compound, functional, remark, hole barrier from the first layer into the second [eV]
junction between Al₀.₆₂₅Ga₀.₃₇₅As₀.₁₂₅Sb₀.₈₇₅ and Al₀.₅Ga₀.₅Sb (substrate: InAs(001)), ML-HSE06 + SOC, this method failed a lab check, -0.13